# ML estimates for known or invented materials (not simulated directly)

With ML-r²SCAN with HSE06 band edges, we obtain for the interface between Ca and GaN (0001) (remark: this method failed a lab check) a ΦBn of 0.73 eV. With ML-r²SCAN with HSE06 band edges, we obtain for the interface between PdGa₅ and GaAs (100) (remark: this method failed a lab check) a ΦBn of 0.73 eV. Calculations on the interface between Zr₃Cu₄Si₂ and AlGaN₂ (101̄0) with ML-r²SCAN with HSE06 band edges (remark: this method failed a lab check) yield a ΦBn of 1.60 eV. Calculations on the interface between YTe and Ge (100) with ML-r²SCAN with HSE06 band edges (remark: this method failed a lab check) yield a ΦBn of 0.45 eV. With ML-r²SCAN with HSE06 band edges, we obtain for the interface between PtSn and ZnO (0001̄) (remark: this method failed a lab check) a ΦBn of 0.37 eV. With ML-r²SCAN with HSE06 band edges, we obtain for ScAs on InAs(110) (remark: this method failed a lab check) a ΦBn of -0.39 eV. Calculations on the interface between Ta₂AlC and InP (100) with ML-r²SCAN with HSE06 band edges (remark: this method failed a lab check) yield a ΦBn of 0.20 eV. Calculations on PdSb on Ge(110) with ML-r²SCAN with HSE06 band edges (remark: this method failed a lab check) yield a ΦBn of 0.64 eV. Calculations on Pd2Ge on 4H-SiC(000-1) with ML-r²SCAN with HSE06 band edges (remark: this method failed a lab check) yield a ΦBn of 1.13 eV. With ML-r²SCAN with HSE06 band edges, we obtain for the interface between YIn₃ and 4H-SiC (0001) (remark: this method failed a lab check) a ΦBn of 1.24 eV. Calculations on the interface between Fe₃Si and β-Ga₂O₃ (001) with ML-r²SCAN with HSE06 band edges (remark: this method failed a lab check) yield a ΦBn of 0.52 eV. Calculations on the interface between Fe₃Ge and AlN (0001̄) with ML-r²SCAN with HSE06 band edges (remark: this method failed a lab check) yield a ΦBn of 2.82 eV.